Estimates for ideal, clean interfaces

## cubic Mg$_2$Ge(110)/tetragonal RbN$_3$(001)
estimated r²SCAN+rVV10 results
work of separation: 0.66 J/m²

## F-43m LiAlSi(110) on F-43m BeTe(110)
estimated r²SCAN+rVV10 results
work of separation: 1.44 J/m²

## columbite CaNb$_2$O$_6$(100)/hexagonal InN(10$\bar{1}$0)
estimated r²SCAN+rVV10 results
work of separation: 1.21 J/m²

## Cu(111) on a Zr-terminated orthorhombic perovskite-structured SrZrO$_3$(101) substrate
estimated r²SCAN+rVV10 results
remark: this method failed a lab check: a work of adhesion's change between two substrates
work of separation: 1.21 J/m²

## orthorhombic Pd$_3$S(110)/tetragonal V$_3$B$_2$(100)
estimated r²SCAN+rVV10 results
work of separation: 4.65 J/m²

## tetragonal TaO$_2$(110)/rhombohedral TlErS$_2$(0001)
estimated r²SCAN+rVV10 results
remark: this method failed a lab check: work of separation
work of separation: 0.53 J/m²

## fcc Cu(110)/tetragonal NbP(001)
estimated r²SCAN+rVV10 results
work of separation: 3.71 J/m²

## Cmcm Nb2B3(010) on C2/m TaAs2(20-1)
estimated r²SCAN+rVV10 results
work of separation: 3.44 J/m²

## tetragonal AgInSe$_2$(101)/monoclinic Nb$_2$O$_5$(100)
estimated r²SCAN+rVV10 results
work of separation: 0.4 J/m²

## Fm-3m Ag(111) on Pnma Ni2Si(001)
estimated r²SCAN+rVV10 results
work of separation: 2.44 J/m²

## L12 VRh$_3$(111)/hexagonal Pr(0001)
estimated r²SCAN+rVV10 results
work of separation: 3.49 J/m²

## orthorhombic ZnSb(010)/hexagonal LaSeF(10$\bar{1}$0)
estimated r²SCAN+rVV10 results
work of separation: 0.34 J/m²